Estimated by a model fitted to DFT

According to ML-r²SCAN+rVV10, P63/mmc Ta2AlC(0001) on I4/mmm MoSi2(101) has an interface separation energy of 4.82 J/m². According to ML-r²SCAN+rVV10, the hexagonal Ta$_{2}$AlC(0001)/B2 TiRe(100) interface has an interface separation energy of 5.96 J/m². At the ML-r²SCAN+rVV10 level, the orthorhombic ScGe$_{2}$(010)/α-CdP$_{2}$(100) interface (remark: this method failed a lab check: work of separation) shows an interface separation energy of 1.43 J/m². At the ML-r²SCAN+rVV10 level, Fm-3m Cu(100) on I-43d Bi4Ge3O12(110) (remark: this method failed a lab check: work of separation) shows an interface separation energy of 1.39 J/m². According to ML-r²SCAN+rVV10, the cubic NiAl(110)/hexagonal NdGa$_{2}$(0001) interface has an interface separation energy of 2.69 J/m². According to ML-r²SCAN+rVV10, the hexagonal ScB$_{2}$(10$\bar{1}$1)/cubic GaN(110) interface (remark: this method failed a lab check: work of separation) has an interface separation energy of 2.82 J/m². According to ML-r²SCAN+rVV10, the orthorhombic Na$_{2}$PtO$_{2}$(011)/chalcopyrite CuAlTe$_{2}$(103) interface has an interface separation energy of 0.64 J/m². According to ML-r²SCAN+rVV10, P63/mmc NiSb(10-11) on Cc Ga2Se3(010) (remark: this method failed a lab check: work of separation) has an interface separation energy of 1.2 J/m².